{"compound": "Sr2Zr9Zn7Rh6", "space_group": "P4/mmm", "method": "ML-r2SCAN", "σ_abs/V for a small spherical nanoparticle in water at λ = 700–1350 nm [μm²/μm³]": 5.42}
{"compound": "Sr4La3Ga3Cu3", "space_group": "#8", "method": "ML-r2SCAN", "σ_abs/V for a small spherical nanoparticle in water at λ = 700–1350 nm [μm²/μm³]": 5.78}
{"compound": "CaLaPd2Ag2", "space_group": "#164", "method": "ML-r2SCAN", "σ_abs/V for a small spherical nanoparticle in water at λ = 700–1350 nm [μm²/μm³]": 7.48}
{"compound": "Y5Zn18Ge12Pd10Pt15", "space_group": "#10", "method": "ML-r2SCAN", "σ_abs/V for a small spherical nanoparticle in water at λ = 700–1350 nm [μm²/μm³]": 5.21}